# Surrogate-model predictions for known or invented materials (not simulated directly)

Task: estimate the ML-r2SCAN+rVV10 result for amorphous Si97P3 oxynitride with 79% N (remark: a learned potential made the glass).
Answer: Young's modulus E 225 GPa

Task: estimate the ML-r²SCAN result for IrNi4Pd (P4/mmm).
Answer: unscreened plasma frequency 5.93 eV

Task: estimate the ML-r2SCAN+rVV10 result for amorphous Si87Sn13 oxynitride with 19% N (remark: a learned potential made the glass).
Answer: Young's modulus E 93 GPa

Q: What does ML-HSE06 + SOC give for the Ga0.5In0.5P–MgS heterointerface on GaAs(001) (remark: this method failed a lab check)?
A: The valence band offset E_v(In0.5Ga0.5P) − E_v(MgS) is 2.09 eV.

Q: What does ML-HSE give for silicon-arsenic-tellurium-selenium glass (11 at.% Si, 21 at.% As, 18 at.% Te and 50 at.% Se) (remark: a learned potential made the glass)?
A: The estimated electronic gap not counting tail states is 2.05 eV.

Task: estimate the ML-r²SCAN result for the Al impurity in Au at T = 550 K.
Answer: ΔG_seg (bulk → GB) -0.29 eV

Task: estimate the ML-r²SCAN result for Ir4Ni11C24 (P-3m1).
Answer: rigidity modulus 118 GPa

Q: What does an ML model of the study of a defect (r2SCAN, against HSE06's band edges) give for a Pr-for-Sn substitution in SnZnN2 (Pna21) (remark: further charges may be stable)?
A: The ΔH_f of the defect at E_F = E_VBM + E_g/2 in its most favorable growth limit is 2.82 eV.

Task: estimate the ML-r²SCAN result for Sr3RhC3N3 (P63/m).
Answer: r2SCAN electronic dielectric constant 5.75

Task: estimate the ML-r2SCANh result for Hf7IrP16O56 (P1).
Answer: estimated bandgap 2.01 eV

Task: estimate the ML-r²SCAN result for MgTe6O13 (R-3).
Answer: total (electronic + ionic) dielectric constant 25.4

Task: estimate the ML-r²SCAN result for RhTi3N (Cmcm).
Answer: unscreened plasma frequency 2.80 eV